| crystal | symmetry | theory | formation energy [eV/atom] |
|---|---|---|---|
| Au₂RuSe₃ | P1 | ML-r²SCAN+rVV10 | -0.16 |